Neural-network predictions for real and hypothetical materials

Crystal; Symmetry; Functional; Effective mass of a hole (m*h) [m0]
Bi2Mn3Cr(PO4)6; P1; ML-r2SCAN+U; 9.2